# Surrogate-model predictions for real and hypothetical materials (not first-principles results)

crystal & symmetry & theory & remark & result \\
\hline
BiZnF5 & P21/c & ML-DFT (r2SCAN) & - & electron effective mass 1.0 m_e \\
amorphous La57Ca38Mg5 oxide & - & ML-r²SCAN+rVV10 & a learned potential made the glass & mass per unit volume 5.0 g/cc \\
TlRh$_2$PaO$_6$ & No. 63 & ML-r²SCAN+U & - & effective mass of a hole (m*$_h$) 2.5 m_e \\
CaAu$_6$In$_2$ & No. 60 & ML-DFT (r2SCAN) & - & shear modulus of elasticity 17 GPa \\